Estimated by a model fitted to DFT

ML-predicted HSE06 run on bixbyite In2O3 (Ia-3), substitutional Ag on the In site as a nearest neighbour of the P-on-In substitution finished: binding energy for E_F pinned at the conduction band's bottom = 1.78 eV
surrogate HSE06 run on hexagonal La2O3, nearest-neighbor pair of P at an O site and Mg in place of one La atom finished: energy gain upon Mg_La(-1) + P_O(-1) → Mg_La–P_O(-2) = 0.46 eV